Estimated by a model fitted to DFT

## zinc-blende ZnSe, C_Zn substitutional defect directly beside the C_Zn substitutional defect
ML-HSE06 results
binding energy at E_F = mid-gap: 1.19 eV

## monoclinic HfO2, substitutional nitrogen on the oxygen sublattice paired with nitrogen replacing an oxygen atom
ML-estimated HSE06 results
complex binding energy for total charge +1: 2.34 eV

## diamond cubic Si [Fd-3m], In substituting for Si adjacent to one Zn atom in place of a host Si atom
ML-estimated HSE06 results
neutral complex dissociation energy: 1.47 eV

## beta-Ga2O3 [C2/m], N substituting for O paired with one Be atom in an interstitial position at nearest-neighbour distance
ML-estimated HSE06 results
charge-conserving binding energy for N_O(-1) + Be_i(+2) → N_O–Be_i(+1): 1.63 eV

## diamond-cubic Ge, carbon replacing a germanium atom paired with a manganese interstitial
ML-predicted HSE06 results
fixed-charge binding energy for C_Ge(0) + Mn_i(+2) → C_Ge–Mn_i(+2): 0.12 eV

## α-quartz GeO2 [P3121], Na at an interstitial site paired with a single La atom replacing Ge at nearest-neighbour distance
estimated HSE06 results
binding energy at E_F = mid-gap: 1.15 eV

## wurtzite GaN [P63mc], complex of Ti substituting for Ga and Ca substituting for Ga at nearest-neighbour separation
ML-estimated HSE06 results
complex binding energy with E_F at mid-gap: 0.73 eV

## C [No. 227], complex of vanadium at a substitutional site and P at a substitutional site
ML-HSE06 hybrid DFT results
E_bind (energy released on pairing) for P_C^{+} + vanadium_C^{-} -> (P_C–vanadium_C)^{0}: 0.8 eV